Estimated by a model fitted to DFT

## baddeleyite (zirconia), vacancy-F pair (V_Zr–F_i)
ML-HSE06 results
binding energy Eb (EF = Ev + Eg/2, positive = bound): 0.29 eV

## rutile germanium dioxide, Br-Si pair (Br_O–Si_Ge)
ML-predicted HSE06 results
remark: shallow levels aren't counted
charge-state transition level (2+/+) referenced to the VBM: 0.15 eV

## aluminum nitride, Ca-N pair (Ca_Al–N_i)
ML-estimated HSE06 results
binding energy Eb (Ca_Al[-] + N_i[+] -> (Ca_Al–N_i)[0], positive = bound): 1.05 eV

## CuAu-type InGaAs2, Be-Mn pair (Be_Ga–Mn_Ga), an ordered alloy
estimated HSE06 results
binding energy Eb (n-type limit, EF = Ec, positive = bound): -0.25 eV

## corundum alumina in R-3c, Re_i diffusion, +2 charge state
ML-r²SCAN results
migration barrier: 3.46 eV

## 4H-silicon carbide, Ni-P pair (Ni_Si–P_Si)
ML-predicted HSE06 results
binding energy Eb (n-type limit, EF = Ec, positive = bound): 0.89 eV

## C-type scandium oxide, Ta-H pair (Ta_Sc–H_i)
ML-HSE06 results
remark: shallow levels aren't counted
charge-state transition level (-/2-) referenced to the VBM: 5.65 eV

## gallium arsenide, Cd-Cu pair (Cd_Ga–Cu_Ga)
estimated HSE06 results
binding energy Eb (neutral defects, positive = bound): 0.19 eV

## HZO in Pc, Mn-Sc pair (Mn_Hf–Sc_Hf), an ordered alloy
ML-HSE06 results
binding energy Eb (Mn_Hf[+] + Sc_Hf[-] -> (Mn_Hf–Sc_Hf)[0], positive = bound): 0.27 eV

## rutile titanium dioxide in P42/mnm, H_i diffusion, -1 charge state
surrogate r²SCAN results
migration barrier: 0.76 eV

## hafnium silicate in I41/amd, Ag-Si pair (Ag_Hf–Si_Hf)
estimated HSE06 results
binding energy Eb (Ag_Hf[2-] + Si_Hf[0] -> (Ag_Hf–Si_Hf)[2-], positive = bound): 0.65 eV

## silicon, Co-Fe pair (Co_i–Fe_i)
ML-predicted HSE06 results
binding energy Eb (Co_i[0] + Fe_i[0] -> (Co_i–Fe_i)[0], positive = bound): 0.34 eV

## zinc-blende SiGe in F-43m, As on Ge's site next to interstitial Li, an ordered alloy
ML-estimated HSE06 results
binding energy Eb (As_Ge[+] + Li_i[+] + 2 e⁻ -> (As_Ge–Li_i)[0], positive = bound): 0.16 eV

## ZnSe in F-43m, Ge migration by the vacancy mechanism, zinc-blende, on Zn's site, paired with a vacancy of Zn, charge -2
ML-HSE06 results
migration barrier: 1.59 eV

## beta-Ga2O3 in C2/m, C on Ga's site next to Mo on Ga's site
estimated HSE06 results
binding energy Eb (C_Ga[+] + Mo_Ga[0] -> (C_Ga–Mo_Ga)[+], positive = bound): 0.35 eV

## rhombohedral yttrium oxyfluoride in R-3m, W_i diffusion, +3 charge state
ML-HSE06 results
migration barrier: 1.8 eV

## diamond-cubic carbon in Fd-3m, Sr_i diffusion, +2 charge state
ML-estimated r²SCAN results
migration barrier: 3.1 eV

## wurtzite GaN in P63mc, In on Ga's site next to interstitial Cr
ML-estimated HSE06 results
binding energy Eb (In_Ga[0] + Cr_i[3+] -> (In_Ga–Cr_i)[3+], positive = bound): 0.02 eV

## h-BN in P63/mmc, C on N's site next to Cl on N's site
ML-estimated HSE06 results
remark: shallow levels aren't counted
charge-state transition level (0/-) referenced to the VBM: 4.76 eV

## cadmium telluride, B_i diffusion, -1 charge state
estimated r²SCAN results
migration barrier: 0.76 eV

## hexagonal lanthanum oxide in P-3m1, Ag-Cu pair (Ag_La–Cu_i)
ML-estimated HSE06 results
binding energy Eb (Ag_La[2-] + Cu_i[2+] -> (Ag_La–Cu_i)[0], positive = bound): 1.36 eV

## bixbyite indium oxide in Ia-3, P–vacancy pair moving on the O sublattice, -1 charge state
ML-r²SCAN results
migration barrier: 2.72 eV

## InGaZnO4 in P2/m, Ca on In's site next to Mg on In's site, an ordered alloy
surrogate HSE06 results
binding energy Eb (Ca_In[0] + Mg_In[0] -> (Ca_In–Mg_In)[0], positive = bound): 0.44 eV

## bulk 2H-tungsten disulfide in P63/mmc, Cl_i diffusion, +1 charge state
ML-predicted r²SCAN results
migration barrier: 0.9 eV

## MgO in Fm-3m, Sn migration by the interstitial mechanism, rock-salt, charge 0
ML-estimated HSE06 results
migration barrier: 0.6 eV

## beta-silicon nitride in P63/m, Ba-Sn pair (Ba_Si–Sn_Si)
estimated HSE06 results
remark: shallow levels aren't counted
charge-state transition level (+/0) referenced to the VBM: 0.61 eV

## ZrSiO4 in I41/amd, Li on Zr's site next to N on O's site
ML-estimated HSE06 results
binding energy Eb (Li_Zr[-] + N_O[0] -> (Li_Zr–N_O)[-], positive = bound): 2.23 eV

## cassiterite (tin dioxide), Sr-vacancy pair (Sr_Sn–V_O)
ML-HSE06 results
binding energy Eb (n-type limit, EF = Ec, positive = bound): 1.66 eV

## rhombohedral LaAlO3 in R-3c, F on O's site next to interstitial Na
surrogate HSE06 results
binding energy Eb (F_O[+] + Na_i[+] + 2 e⁻ -> (F_O–Na_i)[0], positive = bound): -0.04 eV

## monoclinic HfO2 in P21/c, C on Hf's site next to Te on O's site
ML-predicted HSE06 results
binding energy Eb (C_Hf[0] + Te_O[2+] -> (C_Hf–Te_O)[2+], positive = bound): 3.42 eV

## calcium fluoride in Fm-3m, I-Re pair (I_F–Re_Ca)
surrogate HSE06 results
binding energy Eb (I_F[-] + Re_Ca[2-] -> (I_F–Re_Ca)[3-], positive = bound): 1.24 eV

## zinc-blende ZnS, C-Na pair (C_S–Na_i)
ML-HSE06 results
remark: shallow levels aren't counted
charge-state transition level (+/0) referenced to the VBM: 0.62 eV